Output of a DFT surrogate for possibly hypothetical materials (not calculations).

Q: What does ML-r2SCAN+rVV10 give for a neutral Si vacancy (VSi) in tetragonal Li₂ZnSiTe₄ in I4̄2m (silicon chemical potential at its upper limit)?
A: The defect formation enthalpy ΔH_f is 2.59 eV.

Task: estimate the ML-r²SCAN result for a neutral Y vacancy in Y4Ga5Ge2 in P2/m (Y-rich).
Answer: defect formation enthalpy ΔH_f 3.28 eV

Task: estimate the ML-r2SCAN+U result for a neutral Te vacancy (VTe) in monoclinic Mn₃Ti₃Te₂O₁₆ in Cm (tellurium chemical potential at its upper limit).
Answer: defect formation enthalpy ΔH_f 4.08 eV

Task: estimate the ML-r2SCAN+rVV10 result for a neutral K vacancy (VK) in orthorhombic K₂PdBi₂ in Cmcm (potassium chemical potential at its upper limit).
Answer: defect formation enthalpy ΔH_f 1.75 eV

Q: What does ML-r²SCAN give for a neutral Ga vacancy in Zr5Ga3 in P63/mcm (Ga-rich)?
A: The defect formation enthalpy ΔH_f is 3.30 eV.

Q: What does ML-r2SCAN+rVV10 give for a neutral S vacancy (VS) in cubic MgMn₅S₈ in F4̄3m (sulfur chemical potential at its upper limit)?
A: The defect formation enthalpy ΔH_f is 1.74 eV.

Q: What does ML-r²SCAN give for a neutral S vacancy (VS) in tetragonal CaCu₂AlS₄ in I4̄2m (sulfur chemical potential at its upper limit)?
A: The defect formation enthalpy ΔH_f is 2.10 eV.

Q: What does ML-r²SCAN give for a neutral O vacancy (VO) in monoclinic SrBiKFeO₆ in Pc (oxygen chemical potential at its upper limit)?
A: The defect formation enthalpy ΔH_f is 0.44 eV.

Task: estimate the ML-r²SCAN result for a neutral Fe vacancy (VFe) in tetragonal HfAl₄InFe₂ in I4/mmm (iron chemical potential at its upper limit).
Answer: defect formation enthalpy ΔH_f 0.96 eV

Task: estimate the ML-r²SCAN result for a neutral Ra vacancy (VRa) in orthorhombic RaCaSn in Pnma (radium chemical potential at its upper limit).
Answer: defect formation enthalpy ΔH_f 2.40 eV

Task: estimate the ML-r²SCAN result for a neutral Se vacancy (VSe) in rhombohedral Hg₃Al₂Se₆ in R3 (selenium chemical potential at its upper limit).
Answer: defect formation enthalpy ΔH_f 1.47 eV

Task: estimate the ML-r²SCAN result for a neutral N vacancy (VN) in orthorhombic YMo₇N₉ in C222₁ (nitrogen chemical potential at its upper limit).
Answer: defect formation enthalpy ΔH_f 1.71 eV

Task: estimate the ML-r²SCAN result for a neutral Ni vacancy in Al4Ni5Zn in Pmmm (Ni-rich).
Answer: defect formation enthalpy ΔH_f 0.90 eV

Q: What does ML-r²SCAN give for a neutral Zn vacancy (VZn) in orthorhombic ZrPtZn₂ in Cmcm (zinc chemical potential at its upper limit)?
A: The defect formation enthalpy ΔH_f is 1.36 eV.

Task: estimate the ML-r²SCAN result for a neutral K vacancy in K2CoO3 in Cmce (K-rich).
Answer: defect formation enthalpy ΔH_f 3.80 eV

Task: estimate the ML-r²SCAN result for a neutral Zr vacancy (VZr) in rhombohedral Zr₃MnN in R3m (zirconium chemical potential at its upper limit).
Answer: defect formation enthalpy ΔH_f 2.75 eV

Task: estimate the ML-r²SCAN result for a neutral Fe vacancy (VFe) in tetragonal La₅Fe₃₆Ni₂₄ in I4/mmm (iron chemical potential at its upper limit).
Answer: defect formation enthalpy ΔH_f 1.14 eV

Task: estimate the ML-r²SCAN result for a neutral O vacancy in Zn2TiO4 in R-3 (O-rich).
Answer: defect formation enthalpy ΔH_f 4.92 eV

Task: estimate the ML-r2SCAN+rVV10 result for a neutral Sb vacancy (VSb) in monoclinic SbAs₃S₆ in Cm (antimony chemical potential at its upper limit).
Answer: defect formation enthalpy ΔH_f 1.97 eV

Task: estimate the ML-r²SCAN result for a neutral C vacancy (VC) in monoclinic YScC in P2₁/m (carbon chemical potential at its upper limit).
Answer: defect formation enthalpy ΔH_f 1.84 eV

Q: What does ML-r²SCAN give for a neutral Al vacancy (VAl) in triclinic Cr₄Al₁₁ in P1̄ (aluminum chemical potential at its upper limit)?
A: The defect formation enthalpy ΔH_f is 1.48 eV.

Q: What does ML-r2SCAN+rVV10 give for a neutral Se vacancy in Y4PdSe2S in P2/m (Se-rich)?
A: The defect formation enthalpy ΔH_f is 4.68 eV.

Task: estimate the ML-r²SCAN result for a neutral N vacancy (VN) in monoclinic Mo₆Ir₃GaN₂ in C2 (nitrogen chemical potential at its upper limit).
Answer: defect formation enthalpy ΔH_f 1.70 eV

Task: estimate the ML-r²SCAN result for a neutral vanadium vacancy (Vac_{V}) in triclinic CoVO₄ in P1̄ (vanadium chemical potential at its upper limit).
Answer: defect formation enthalpy ΔH_f 11.18 eV